Machine-learning estimates for materials that may not exist

Calculations on EuHfSbO6 [No. 149] with ML-r2SCAN meta-GGA yield an effective electron mass in the c direction of 11 mₑ. With ML-r2SCAN meta-GGA, we obtain for VPdPtO6 [No. 149] a predicted volume deformation potential of the band gap aV of -0.6 eV. With ML-r2SCAN+rVV10, we obtain for SrLiSbSe3 [No. 11] a ΔHf (incl. SOC) of -1.2 eV/atom. Calculations on the trigonal TiSe2 (0001)/orthorhombic CsS (011) interface with ML-r2SCAN+rVV10 yield an interfacial dipole energy of 2.7 eV.